Estimates, from a fitted model

Columns: ML-estimated thermal conductivity [W/m·K]; ML-estimated bulk modulus [GPa]; ML-estimated hardness [GPa]; ML-estimated volume per atom V₀ [Å³]; ML-estimated formation enthalpy [eV atom⁻¹]
CoSbPt | 14.3 165 3.9 16.25 -0.31
Ag0.72Li0.28F | 1.05 60 1.0 13.39 -1.63
MnPTe3 | 3.39 28.4 1.6 28.6 -0.26
Fe2AgRhO5 | 3.75 161 7.4 11.45 -1.27
H6Hf5S5Br2 | 5.4 56 3.9 15.52 -1.24
CsLiO | 1.39 25.6 1.8 20.0 -1.59
KAgTe | 1.03 25.7 0.61 30.5 -0.70
HfCoBi | 8.8 134 5.7 19.34 -0.44
Br9Nd5S3 | 0.74 37.7 1.3 28.4 -2.30
Tb2Mg3O6 | 3.55 142 10 11.79 -3.42
Cu0.55Ag0.36Rb0.04InTe2 | 1.31 37.2 1.6 31.1 -0.33
Al0.82Ga0.18N | 25.0 204 17 10.61 -1.49
NaLaSe3 | 0.92 33.9 1.7 27.2 -1.56
LaBi12Ga4 | 7.2 47.5 1.4 29.5 -0.18
NiV2S4 | 3.12 93 4.3 15.53 -0.94
Ge2.8P1.2 | 5.6 50 5.2 20.7 -0.05